Machine-learning estimates, not calculations

compound	case	theory	binding energy of the neutral pair [eV]
rutile TiO2	Re_Ti-Re_Ti complex	estimated HSE06	0.53